Properties predicted by machine learning for known or invented materials (not first-principles results)

NaAl7ON7H (C2/m) by ML-PBEsol+U (remark: without LO-TO splitting) -> top zone-centre optical mode 1819 1/cm
Rb5Pb3AuBr10 (Pnma) by ML-r²SCAN+rVV10 (remark: without LO-TO splitting) -> top zone-centre optical mode 161 1/cm
non-crystalline Al0.61Si0.39O0.919N0.517 by ML-r²SCAN (remark: a learned potential made the glass) -> formation energy per atom (ΔEf) -2.3 eV/atom
Na2LiNiMoCl9 (R3m) by ML-r²SCAN+U (remark: without LO-TO splitting) -> top zone-centre optical mode 362 1/cm